Surrogate-model predictions

According to estimated HSE, the $\mathrm{Cr_{i}}$–$\mathrm{K_{i}}$ complex in hafnium oxide (HfO$_2$) [Pca2$_1$] (remark: shallow levels aren't counted) has an ε(+1/0) − E$_v$ of 4.77 eV.

According to estimated HSE, the $\mathrm{Cl_{C}}$–$\mathrm{Co_{Si}}$ complex in 4H-silicon carbide [P6$_3$mc] has an E$_b$ for $\mathrm{Cl_{C}}^{+1}$ + $\mathrm{Co_{Si}}^{-2}$ -> ($\mathrm{Cl_{C}}$-$\mathrm{Co_{Si}}$)$^{-1}$ (positive = bound) of 2.49 eV.

At the ML-predicted HSE level, the $\mathrm{C_{O}}$–$\mathrm{I_{O}}$ complex in α-quartz silica [P3$_2$21] (remark: shallow levels aren't counted) shows an ε(0/-1) − E$_v$ of 4.68 eV.

At the surrogate HSE level, P hopping between interstitial positions in gallium oxide (Ga$_2$O$_3$) [C2/m] (β-phase, charge state -1) shows a migration barrier of 0.88 eV.